Output of a DFT surrogate for known or invented materials:

Task: estimate the ML-r²SCAN result for the magnesium fluoride MgF2 (Fm-3m).
Answer: electronic permittivity 2.03

Q: What does ML-r2SCANh give for the magnesium zinc oxide MgZn2O3 (Fdd2)?
A: The electronic permittivity is 3.42.